tetragonal Rb2Ti2Nb5O10 (I4/mmm) by ML-DFT (r2SCAN) => bulk modulus B 151 GPa
rhombohedral Rb2YSbS4 (R-3m) by ML-r²SCAN+D4 => average LTC at 300 K excluding isotope scattering, from r2SCAN Boltzmann transport calculations 1.54 W/mK